Machine-learning estimates, not calculations

At the ML-predicted HSE06 level, carbon at an oxygen site next to cadmium in place of one zinc atom in wurtzite ZnO in P63mc shows a complex binding energy for total charge +4 of 0.93 eV.